All values below are estimates from a machine-learned model of what the named method would give, not calculations or measurements. Some random noise has been added.

For boron on the Mo sublattice and substitutional oxygen on the Se site in adjacent positions in the single-layer MoSe2 lattice, the ML-HSE06 neutral-pair binding energy is 0.34 eV.
Applied to Se on O's site next to interstitial Cr in monoclinic HfO2 (P21/c), ML-HSE06 gives the binding energy for neutral defects (energy cost of separating the pair) as about -0.27 eV.
ML-HSE06 | the complex formed by Ta at an interstitial site and vanadium at an interstitial site in ZnTe (zinc telluride) | binding energy of the complex for neutral defects (energy released on pairing) | about 1.6 eV
For the binding energy (separated minus paired, all defects neutral) for a complex of ruthenium at a site normally held by Te and the nitrogen adatom at nearest-neighbour separation in single-layer MoTe2, the ML-HSE06 value is 2.1 eV.
Checked the ML-HSE06 association energy (positive means attraction) for neutral defects for a palladium–fluorine defect pair (Pd_i–F_Ge) in zinc-blende Si0.5Ge0.5 (atomically ordered alloy) and got about 2.7 eV.
For Ag(111) in contact with W5Si3-structured Mo5Si3(101) across an interface containing an amount of boron equivalent to 0.67 ML (remark: this method has passed no lab check, and failed one on pairs that react), we find the ML-r2SCAN+rVV10 relaxed adhesion energy (work per area to split the interface, minimized over which surface keeps the impurity) to be about 2.16 J m-2.
Q: What is the ML-HSE06 interstitial detachment energy (cost of moving the added interstitial far from the cluster, all species neutral) for diamond cubic elemental silicon (#227) containing the Hf_i defect attached to the vacancy-centred ZnV cluster? A: 3.37 eV.
Note on the TiCr2 (relaxed from COD 1525361)/Si(111) heterointerface hosting one vanadium atom in an interstitial position (remark: an idealized interface): bulk-to-interface transfer energy (dopant energy at the best interface site minus that in the semiconductor) with ML-r2SCAN is -2.68 eV.
For the work of separation (relaxed, with the impurity staying on whichever surface gives the lower energy) of the Al(111)/B-ended aluminium diboride-structured TaB2(0001) interface with carbon at an areal density of 5.2 nm^-2 (remark: not checked against measurements), ML-r2SCAN yields 1.6 J m-2.
We consider the complex formed by B at an interstitial site and F at an interstitial site (Bᵢ–Fᵢ) in zinc-blende Si₀.₅Ge₀.₅ (an ordered alloy), for which the ML-HSE06 pair binding energy for neutral pair from neutral constituents (isolated defects minus complex) is 1.99 eV.
Evaluating the solute segregation energy (energy with the dopant at its preferred interface site less that with it in the semiconductor) for an extra chromium atom between lattice sites at the interface of EuSi2 on Si(001) (remark: an idealized interface) with ML-r2SCAN gives -3.0 eV.
Within ML-HSE06, the pairing energy (positive = bound) for neutral defects for a carbon–carbon defect pair (C_{O}–C_{Ce}) in ceria (CeO2) comes to about 4.28 eV.
Note on As on Se's site next to interstitial Au in 2H-WSe2 (P63/mmc): binding energy (positive if they attract) (between neutral defects) with ML-HSE06 is about 1.7 eV.
The ML-HSE06 result for the binding energy of the complex (neutral defects, isolated defects minus complex) of a Co interstitial defect neighboring a Nb atom occupying an In lattice site (Coᵢ–Nb(In)) in bixbyite In₂O₃ is about 0.0 eV.
Property: association energy for neutral defects (positive if bound); system: a V_O-Mn_Al pair in rhombohedral perovskite LaAlO₃; ML-HSE06 value: 0.92 eV.
